# Properties predicted by machine learning for materials that may not exist (not first-principles results)

When orthorhombic Rb5Au3O2 (Pbam) (calculated at 300 K) is calculated with ML-r²SCAN, the lattice thermal conductivity at a crystallite size of 100 nm is 0.44 W/(m K).